Q: What does ML-HSE06 on a learned potential's paths give for beryllium diffusing interstitially in ordered BeTe0.75Se0.25 in #215 (ion charge: 2, path: the easiest)?
A: The diffusion energy barrier is 0.42 eV.